Estimates from a network trained on simulations for known or invented materials (not calculations):

- YGa6 on a 4H-SiC(0001) substrate: ML-r2SCAN with HSE06 band edges (remark: this method failed a lab check) φBp 1.90 eV